Surrogate-model predictions

Within ML-r²SCAN+rVV10, hexagonal YSi2(11-20) on a cubic Rb2TeCl6(111) substrate (remark: this method failed a lab check: work of separation) is found to have a W_sep of 0.59 J/m2.

body-centered cubic W(111) on a full-Heusler Co2FeAl(111) substrate was studied in ML-r²SCAN+rVV10, where its W_sep equals 5.2 J/m2.

hexagonal Pt2Si3(0001) on an orthorhombic ScAlN2(010) [wurtzite (10-10)] substrate was studied in ML-r²SCAN+rVV10 (remark: this method failed a lab check: work of separation), where its W_sep equals 2.77 J/m2.

Within ML-r²SCAN+rVV10, tetragonal Y2BiO2(103) on an orthorhombic CrB(010) substrate is found to have a W_sep of 2.4 J/m2.

rhombohedral Sb2Te3(0001) on a zircon-type CaCrO4(100) substrate was studied in ML-r²SCAN+rVV10, where its W_sep equals 0.32 J/m2.

Within ML-r²SCAN+rVV10, cubic LaZn(110) on a monoclinic CuAl(10-1) substrate is found to have a W_sep of 2.39 J/m2.

tetragonal TiAl(001) on a fcc Cu(100) substrate was studied in ML-r²SCAN+rVV10, where its W_sep equals 3.97 J/m2.

face-centered cubic Rh(111) on a tetragonal CuInSe2(101) substrate was studied in ML-r²SCAN+rVV10 (remark: this method failed a lab check: work of separation), where its W_sep equals 2.08 J/m2.